Compound	Symmetry	Case	Theory	Tunnelling percent of conductivity
lutetium copper oxide (LuCuO<sub>3</sub>)	P2<sub>1</sub>2<sub>1</sub>2<sub>1</sub>, no. 19	at a temperature of 300 K	ML-r2SCAN+U	4.7
NaTm(SO<sub>4</sub>)<sub>2</sub>	P2<sub>1</sub>/m, no. 11	at a temperature of 300 K	ML-r²SCAN	17.1
Fe(O<sub>2</sub>)F<sub>2</sub>	P-1, no. 2	at a temperature of 300 K	ML-r2SCAN+U	13.4
lanthanum aluminum hafnium oxide (La<sub>3</sub>Al<sub>5</sub>HfO<sub>14</sub>)	P321, no. 150	at a temperature of 300 K	ML-r²SCAN	26.5
barium magnesium calcium selenide (BaMgCa<sub>2</sub>Se<sub>4</sub>)	P2/m, no. 10	at a temperature of 300 K	ML-r2SCAN+rVV10	13.6
tristrontium dinitride (Sr<sub>3</sub>N<sub>2</sub>)	C2/m, no. 12	at a temperature of 300 K	ML-r²SCAN	22.8
magnesium beryllium selenide (MgBeSe<sub>2</sub>)	I-42d, no. 122	at a temperature of 300 K	ML-r²SCAN	0.9
Ag<sub>2</sub>BaAl<sub>4</sub>Si<sub>4</sub>O<sub>16</sub>	Iba2, no. 45	at a temperature of 300 K	ML-r²SCAN	36.1
francium rhenium oxide (FrReO<sub>4</sub>)	I4<sub>1</sub>/a, no. 88	at a temperature of 300 K	ML-r²SCAN	24.1
YbSc2O4Cl	P4/mmm	at 300 K	ML-r²SCAN	5.4
LuOCl	P4/nmm	at 300 K	ML-r2SCAN+rVV10	4.4
Mg<sub>3</sub>P<sub>2</sub>O<sub>8</sub>	R-3m, no. 166	at a temperature of 300 K	ML-r²SCAN	5.1
CuO6PuTe	C2/c, No. 15	at T = 300 K	ML-r²SCAN	7.0
potassium iron selenide (KFeSe<sub>2</sub>)	C2/c, no. 15	at a temperature of 300 K	ML-r2SCAN+rVV10	9.0
SrMgSiPoF<sub>12</sub>	C2/m, no. 12	at a temperature of 300 K	ML-r²SCAN	36.3
TlPaOBr<sub>4</sub>	C2/m, no. 12	at a temperature of 300 K	ML-r²SCAN	22.7